OK so CeSSbSe2 has an ML-estimated band gap of 0.51 eV. OK so In2DyRuO6 has an ML-estimated band gap of 2.26 eV. OK so K3NdW2O9 has an ML-estimated band gap of 3.84 eV. OK so Zn4CdGa2Te8 has an ML-estimated band gap of 1.59 eV. OK so O0.8Cl0.2 has an ML-estimated band gap of 9.21 eV. OK so Ba2Sb4WO13 has an ML-estimated band gap of 3.04 eV. OK so CsCeBaSe3 has an ML-estimated band gap of 2.43 eV. OK so CsFeI0.32Br2.68 has an ML-estimated band gap of 2.82 eV.